# Estimates from a network trained on simulations (not first-principles results)

ML-r2SCAN+rVV10 run on amorphous Hf55Y30Zr15 oxide (remark: a learned potential made the glass) finished: mass per unit volume = 7.66 g/cc
ML-r2SCAN+rVV10 run on amorphous Ge57Ti25Zr14Nb4 oxide (remark: a learned potential made the glass) finished: mass per unit volume = 4.07 g/cc
ML-DFT (r2SCAN) run on amorphous W₀.₅₈B₀.₄₂ (remark: a learned potential made the glass) finished: mass per unit volume = 15.63 g/cc
ML-r2SCAN+rVV10 run on amorphous Hf49Sc29La22 oxynitride with 11% N (remark: a learned potential made the glass) finished: mass per unit volume = 7.32 g/cc
ML-r2SCAN+rVV10 run on amorphous hafnium tantalum gallium oxynitride (Ta/(Hf+Ta+Ga) = 0.19, Ga/(Hf+Ta+Ga) = 0.12, N/(N+O) = 0.24) (remark: a learned potential made the glass) finished: mass per unit volume = 9.18 g/cc
ML-r2SCAN+rVV10 run on amorphous Mg54Zn28Ti18 oxide (remark: a learned potential made the glass) finished: mass per unit volume = 3.88 g/cc
ML-r2SCAN+rVV10 run on amorphous Si70Al30 oxynitride with 5% N (remark: a learned potential made the glass) finished: mass per unit volume = 2.43 g/cc
ML-r2SCAN+rVV10 run on amorphous aluminum silicon boron oxynitride (Si/(Al+Si+B) = 0.27, B/(Al+Si+B) = 0.07, N/(N+O) = 0.44) (remark: a learned potential made the glass) finished: mass per unit volume = 2.98 g/cc
ML-r2SCAN+rVV10 run on amorphous As₀.₁₈Sb₀.₂₇Te₀.₅₅ (remark: a learned potential made the glass) finished: mass per unit volume = 5.73 g/cc
ML-r2SCAN+rVV10 run on amorphous Ga₀.₆₈Al₀.₃₂O₁.₅ (remark: a learned potential made the glass) finished: mass per unit volume = 4.62 g/cc
ML-r2SCAN+rVV10 run on amorphous Ba39Sn29Ge20Mg12 oxide (remark: a learned potential made the glass) finished: mass per unit volume = 5.31 g/cc
ML-r2SCAN+rVV10 run on silicon boron niobium oxide glass (B/(Si+B+Nb) = 0.29, Nb/(Si+B+Nb) = 0.27) (remark: a learned potential made the glass) finished: mass per unit volume = 2.74 g/cc
ML-r2SCAN+rVV10 run on amorphous Y75Sr17Au8 oxide (remark: a learned potential made the glass) finished: mass per unit volume = 5.27 g/cc
ML-DFT (r2SCAN) run on amorphous Fe77B18Te5 (remark: a learned potential made the glass) finished: mass per unit volume = 7.39 g/cc
ML-r2SCAN+rVV10 run on amorphous Si₀.₅₆Al₀.₄Mg₀.₀₄O₁.₇₆ (remark: a learned potential made the glass) finished: mass per unit volume = 2.52 g/cc
ML-r2SCAN+rVV10 run on amorphous Y₀.₄₃Si₀.₃₆Nb₀.₂₁O₁.₈₉ (remark: a learned potential made the glass) finished: mass per unit volume = 4.23 g/cc
ML-r2SCAN+rVV10 run on amorphous aluminum titanium silicon oxynitride (Ti/(Al+Ti+Si) = 0.36, Si/(Al+Ti+Si) = 0.12, N/(N+O) = 0.17) (remark: a learned potential made the glass) finished: mass per unit volume = 3.42 g/cc
ML-r2SCAN+rVV10 run on amorphous As44Sb25Se31 (remark: a learned potential made the glass) finished: mass per unit volume = 5.12 g/cc
ML-r2SCAN+rVV10 run on amorphous B76Ba24 oxide (remark: a learned potential made the glass) finished: mass per unit volume = 3.36 g/cc
ML-r2SCAN+rVV10 run on amorphous Sr₀.₇₁Ge₀.₂₉O₁.₂₉ (remark: a learned potential made the glass) finished: mass per unit volume = 4.56 g/cc
ML-DFT (r2SCAN) run on Ta₀.₇₉Cr₀.₁₂Co₀.₀₉ glass (remark: a learned potential made the glass) finished: mass per unit volume = 15.18 g/cc
ML-r2SCAN+rVV10 run on amorphous Sb₀.₂₆S₀.₇₄ (remark: a learned potential made the glass) finished: mass per unit volume = 3.39 g/cc
ML-r2SCAN+rVV10 run on amorphous Hf₀.₅₆Ba₀.₄₄O₁.₅₆ (remark: a learned potential made the glass) finished: mass per unit volume = 7.21 g/cc
ML-r2SCAN+rVV10 run on amorphous Ge₀.₃₃As₀.₀₈Se₀.₁₅S₀.₄₄ (remark: a learned potential made the glass) finished: mass per unit volume = 3.45 g/cc
ML-r2SCAN+rVV10 run on amorphous Ta₀.₄₅Ti₀.₃₅Ge₀.₂O₂.₂₃ (remark: a learned potential made the glass) finished: mass per unit volume = 5.78 g/cc
ML-r2SCAN+rVV10 run on amorphous Ta55La45 oxide (remark: a learned potential made the glass) finished: mass per unit volume = 7.29 g/cc
ML-r2SCAN+rVV10 run on amorphous B₀.₆₈Si₀.₂₄Hf₀.₀₈O₁.₆₆ (remark: a learned potential made the glass) finished: mass per unit volume = 2.51 g/cc
ML-r2SCAN+rVV10 run on amorphous As₀.₁₃Te₀.₄₆Se₀.₄₁ (remark: a learned potential made the glass) finished: mass per unit volume = 5.10 g/cc
ML-r2SCAN+rVV10 run on amorphous Sb14Ge13As11Te62 (remark: a learned potential made the glass) finished: mass per unit volume = 5.58 g/cc
ML-r2SCAN+rVV10 run on amorphous Si₀.₇₁W₀.₁₇Pb₀.₁₂O₂.₀₅ (remark: a learned potential made the glass) finished: mass per unit volume = 3.70 g/cc
ML-r2SCAN+rVV10 run on amorphous Ba₀.₅₂Hf₀.₄Ta₀.₀₈O₁.₅₂ (remark: a learned potential made the glass) finished: mass per unit volume = 6.82 g/cc
ML-DFT (r2SCAN) run on amorphous Ta₀.₀₈W₀.₀₄B₀.₇N₀.₁₈ (remark: a learned potential made the glass) finished: mass per unit volume = 6.94 g/cc